CsSc6Te8 [P-3, trigonal] was studied in ML-r2SCAN+rVV10, where its lowest plasma frequency ωp equals 0.55 eV.